Estimates, from a fitted model

For each compound: ML-estimated volume per atom [Å³]; ML-estimated shear modulus [gigapascals]; ML-estimated Debye temperature [kelvin]; ML-estimated volume modulus [GPa]
Ce5In4Ir2: 26.0, 30, 188, 70